# A fitted model's guesses for materials that may not exist (not simulated directly)

Se48S30As22 glass; ML-r²SCAN+D3 (remark: a learned potential made the glass); predicted electronic gap not counting tail states: 1.8 eV
amorphous As41Si7Se52; ML-r²SCAN+D3 (remark: a learned potential made the glass); predicted electronic gap not counting tail states: 1.8 eV